Approximate values: calculated results with some random noise added.

Approximate HSE06 with spin–orbit coupling puts the electron barrier from the first layer into the second for the junction between In$_{0.6875}$Al$_{0.125}$Ga$_{0.1875}$As$_{0.5}$Sb$_{0.5}$ and In$_{0.8125}$Al$_{0.1875}$As$_{0.875}$Sb$_{0.125}$, coherently strained to (110)-oriented GaSb at -0.2 eV.
For Al0.875Ga0.125As0.4375P0.5625/GaAs on GaAs(001), the electron barrier from the first layer into the second at the approximate HSE06 with spin–orbit coupling level of theory is 0.2 eV.
This section concerns the junction between CdMgTe (68.75% Cd) and CdTe, coherently strained to (001)-oriented CdTe, whose electron barrier from the first layer into the second in approximate HSE06 with spin–orbit coupling is about -0.54 eV.
Density functional theory with approximate HSE06 with spin–orbit coupling puts the electron barrier from the first layer into the second for In0.9375Ga0.0625Sb/In0.375Ga0.625Sb on In0.6875Al0.3125Sb(110) (remark: a layer has next to no gap) at -0.2 eV.
This section concerns the junction between SrHfO$_{3}$ and Y$_{0.5}$Bi$_{0.5}$Sc$_{0.25}$In$_{0.75}$O$_{3}$, coherently strained to (001)-oriented PbHf$_{0.75}$Ti$_{0.25}$O$_{3}$ (remark: this method failed a lab check: barrier for electrons), whose electron barrier from the first layer into the second in approximate dielectric-dependent hybrid with spin–orbit coupling is -0.81 eV.
For the electron barrier from the first layer into the second of the junction between MgZnO (6.25% Mg) and MgZnO (18.75% Mg), coherently strained to (0001)-oriented ZnO, approximate HSE06 with spin–orbit coupling yields 0.30 eV.
Result for the junction between LaAl$_{0.75}$Sc$_{0.25}$O$_{3}$ and SrHf$_{0.25}$Ge$_{0.75}$O$_{3}$, coherently strained to (001)-oriented LaAl$_{0.75}$Sc$_{0.25}$O$_{3}$ (remark: this method failed a lab check: barrier for electrons), approximate dielectric-dependent hybrid with spin–orbit coupling level, electron barrier from the first layer into the second: about -0.97 eV.
Property: electron barrier from the first layer into the second; system: the junction between Zn$_{0.375}$Cd$_{0.625}$S$_{0.1875}$Se$_{0.8125}$ and GaAs$_{0.0625}$P$_{0.3125}$Sb$_{0.625}$, coherently strained to (110)-oriented InP (remark: this method failed a lab check: barrier for electrons); approximate HSE06 with spin–orbit coupling value: about 0.8 eV.
